Estimates for ideal, clean interfaces

{"compound": "R-3 CaSnF₆ (01-12) grown on P2₁ HfZrO₄ (102) [ferroelectric hafnia (210)]", "method": "ML-predicted r2SCAN+rVV10", "work of separation per unit area [J m-2]": 0.98}
{"compound": "Zr(0001) on VC(001) (rock salt structure)", "method": "ML-predicted r2SCAN+rVV10", "remark": "this method has passed no lab check, and failed one on pairs that react", "interface separation energy [J m-2]": 4.07}
{"compound": "C2/m Ni₃Sn₄ (100) grown on Fm-3m Rh (110)", "method": "ML-predicted r2SCAN+rVV10", "work of separation per unit area [J m-2]": 3.98}
{"compound": "P21/m TaSe3(001) on R3m Sb2TeSe2(0001)", "method": "ML-predicted r2SCAN+rVV10", "remark": "this method failed a lab check: work of separation", "work of separation per unit area [J m-2]": 0.3}
{"compound": "Fm-3m Pt (111) grown on Fddd TiGe₂ (001)", "method": "ML-predicted r2SCAN+rVV10", "work of separation per unit area [J m-2]": 4.71}
{"compound": "Fm-3m K2Se(111) on Ibam SiS2(100)", "method": "ML-predicted r2SCAN+rVV10", "work of separation per unit area [J m-2]": 0.18}
{"compound": "Pmmn Cu3Sn(100) on R-3m AgScO2(0001)", "method": "ML-predicted r2SCAN+rVV10", "remark": "this method failed a lab check: work of separation", "work of separation per unit area [J m-2]": 1.9}
{"compound": "I-4 Zr₃Te (110) grown on F-43m GaP (110)", "method": "ML-predicted r2SCAN+rVV10", "remark": "this method failed a lab check: work of separation", "work of separation per unit area [J m-2]": 3.35}
{"compound": "Cmcm HfSi₂ (010) grown on F-43m InP (100)", "method": "ML-predicted r2SCAN+rVV10", "remark": "this method failed a lab check: work of separation", "work of separation per unit area [J m-2]": 2.41}
{"compound": "Pnma GeSe (100) grown on P-3m1 Mg₃Sb₂ (0001)", "method": "ML-predicted r2SCAN+rVV10", "work of separation per unit area [J m-2]": 0.63}
{"compound": "Cmc2₁ Bi₂SiO₅ (100) grown on P6₃/mmc AgCoO₂ (10-10)", "method": "ML-predicted r2SCAN+rVV10", "work of separation per unit area [J m-2]": 1.03}
{"compound": "Fm-3m MgO (100) grown on F-43m ScAuSn (100)", "method": "ML-predicted r2SCAN+rVV10", "work of separation per unit area [J m-2]": 0.57}
{"compound": "Rh(001) on AlN(10−10) (wurtzite structure)", "method": "ML-predicted r2SCAN+rVV10", "remark": "this method failed its lab check", "interface separation energy [J m-2]": 3.26}
{"compound": "Im-3m Na (110) grown on P6₃/mmc Hf (0001)", "method": "ML-predicted r2SCAN+rVV10", "work of separation per unit area [J m-2]": 1.33}
{"compound": "P-62m CaAgP (10-10) grown on F-43m CuBr (111)A", "method": "ML-predicted r2SCAN+rVV10", "work of separation per unit area [J m-2]": 1.81}
{"compound": "P6₃mc BeO (11-20) grown on Fm-3m CaTe (100)", "method": "ML-predicted r2SCAN+rVV10", "work of separation per unit area [J m-2]": 0.39}
{"compound": "C2/m CuAl (11-2) grown on Imma BaAg₂ (112)", "method": "ML-predicted r2SCAN+rVV10", "work of separation per unit area [J m-2]": 1.85}
{"compound": "Pm-3m MgPd (110) grown on Fm-3m GeTe (110)", "method": "ML-predicted r2SCAN+rVV10", "remark": "this method failed a lab check: work of separation", "work of separation per unit area [J m-2]": 1.26}
{"compound": "P4132 Nb3Al2C(100) on I4/mcm Nb5Si3(100)", "method": "ML-predicted r2SCAN+rVV10", "work of separation per unit area [J m-2]": 4.05}
{"compound": "Pm-3m VRh₃ (110) grown on Fm-3m TaN (100)", "method": "ML-predicted r2SCAN+rVV10", "work of separation per unit area [J m-2]": 3.46}
{"compound": "I-42d CuGaSe₂ (101) grown on I4/mmm Ba₂HfS₄ (110)", "method": "ML-predicted r2SCAN+rVV10", "work of separation per unit area [J m-2]": 0.65}
{"compound": "I4/mcm Fe₂B (211) grown on P4mm PbTiO₃ (100)", "method": "ML-predicted r2SCAN+rVV10", "remark": "this method failed a lab check: work of separation", "work of separation per unit area [J m-2]": 1.68}
{"compound": "P6₃/mmc Pt₂Si₃ (10-10) grown on R-3m NaYS₂ (10-14)", "method": "ML-predicted r2SCAN+rVV10", "remark": "this method failed a lab check: work of separation", "work of separation per unit area [J m-2]": 0.8}
{"compound": "film of Ag (001) on Ni₂B (101) (CuAl2 structure)", "method": "ML-predicted r2SCAN+rVV10", "remark": "this method has passed no lab check, and failed one on pairs that react", "interface separation energy [J m-2]": 2.69}